Properties predicted by machine learning for real and hypothetical materials (not first-principles results):

When CdAgCl$_{3}$ in R$\bar{3}$, #148 is calculated with ML-HSE, the optical permittivity ε$_{opt}$ is 3.40. When BaC2O4 in C2/c is calculated with ML-r²SCAN, the r2SCAN electronic dielectric constant is 2.55. When MgAg$_{2}$SiTe$_{4}$ in I$\bar{4}$2m, #121 is calculated with ML-r²SCAN, the r2SCAN electronic dielectric constant is 8.1. When Sc$_{6}$O$_{5}$F$_{8}$ in Cm, #8 is calculated with ML-r2SCAN and r2SCAN+rVV10, the optical permittivity ε$_{opt}$ is 3.27. We ran ML-HSE on Er4Ag4Pb4Se9S3 in P21 and found that its optical permittivity ε$_{opt}$ is 9.0. When MoBaN$_{3}$ in I$\bar{4}$m2, #119 is calculated with ML-HSE, the optical permittivity ε$_{opt}$ is 7.34. We ran ML-r2SCAN+U on SnFeV$_{6}$LaO$_{15}$ in P4$_{2}$mc, #105 and found that its optical permittivity ε$_{opt}$ is 6.93. When Ag$_{2}$CuCa$_{3}$Ge$_{2}$O$_{10}$ in P$\bar{1}$, #2 is calculated with ML-r²SCAN, the r2SCAN electronic dielectric constant is 5.71. When RuCs$_{2}$Ge$_{3}$O$_{9}$ in P6$_{3}$/m, #176 is calculated with ML-r²SCAN, the optical permittivity ε$_{opt}$ is 3.77. We ran ML-HSE on SnAgLiO$_{3}$ in C2/m, #12 and found that its optical permittivity ε$_{opt}$ is 4.06. We ran ML-r2SCAN and r2SCAN+rVV10 on rubidium cadmium bromide (RbCdBr$_{3}$) in Pm$\bar{3}$m, #221 and found that its optical permittivity ε$_{opt}$ is 3.68. We ran ML-HSE on Sn$_{6}$O$_{11}$ in P$\bar{1}$, #2 and found that its optical permittivity ε$_{opt}$ is 4.50.